Every entry in this file is a machine-learned estimate of what the listed functional would return, not a calculated or measured result. Some random noise has been added.

If you need the interfacial work of separation for the tin(100)/lanthanum gallate (120) boundary decorated with aluminum impurities at 2.7e14 cm⁻² (remark: not checked against measurements), ML-DFT (r2SCAN) gives 0.7 J/m2.
In the ML-hybrid DFT (HSE06) description of the tellurium–tantalum complex (Te$_{\mathrm{Si}}$–Ta$_{\mathrm{Si}}$) in elemental silicon-I, the pair binding energy (neutral pair from neutral constituents, positive = bound) is about 1.4 eV.
For a system consisting of substitutional bismuth on the Si site at the plane of contact between tantalum trialuminide and silicon(001) (remark: an idealized interface), the ML-DFT (r2SCAN) best-site segregation energy is -0.7 eV.
If you need the work of separation (relaxed separated slabs minus the joined interface, per unit area, with the impurity on its preferred side) for an overlayer of bismuth(0001) on TaN-terminated tungsten carbide-structured tantalum nitride (10-11) with 8.9e14 atoms/cm² of boron at the buried interface (remark: this method has passed no lab check, and failed one on pairs that react), ML-r2SCAN+rVV10 gives 1.1 J/m2.
In ML-DFT (r2SCAN), the interfacial dopant segregation energy associated with one scandium atom in an interstitial position where cadmium meets silicon(111) (remark: an idealized interface) is -1.8 eV.
We consider vanadium at an interstitial site at the interface of silicon(001) with an overlayer of tantalum (remark: an idealized interface), for which the ML-DFT (r2SCAN) interface segregation energy is -2.54 eV.
With ML-DFT (r2SCAN), the relaxed adhesion energy (work per area to split the interface, minimized over which surface keeps the impurity) for tungsten(110) on zirconium carbide (001) with oxygen at 0.83 monolayer coverage where the two meet (remark: not checked against measurements) is 0.5 J/m2.
This section concerns the Co(i)-V(N) complex in Si2N2O (Cmc21), whose Eb (positive if bound) for neutral pair from neutral constituents in ML-hybrid DFT (HSE06) is 5.4 eV.
Turning to a pair made of sodium in an interstitial position and a substitutional carbon impurity (Na$_{i}$–C$_{Ge}$) in diamond-cubic Ge (Fd-3m, No. 227), the ML-hybrid DFT (HSE06) binding energy of the complex for neutral pair from neutral constituents (energy cost of separating the pair) amounts to 0.41 eV.
In the ML-hybrid DFT (HSE06) description of a nearest-neighbor B(Ge)–Ga(Ge) pair in rutile GeO2, the complex binding energy (isolated defects minus complex) for neutral pair from neutral constituents is 0.4 eV.
Q: What is the ML-hybrid DFT (HSE06) association energy (neutral defects, energy released on pairing) for a Ta_{Ge}-C_{i} pair in zinc-blende SiGe (F-43m, an ordered alloy)? A: 2.73 eV.
Evaluating the relaxed film-substrate work of separation for the gold(111)/tin dioxide (101) stack with carbon at 3.7 atoms per nm² between the layers (remark: this method failed a lab check: a work of adhesion's change between two substrates) with ML-r2SCAN+rVV10 gives 0.3 J/m2.
The ML-hybrid DFT (HSE06) functional places the binding energy of the complex (neutral pair from neutral constituents, positive if bound) for Be on Mo's site next to C on Mo's site in 2H-MoS2 (P63/mmc) at 1.0 eV.
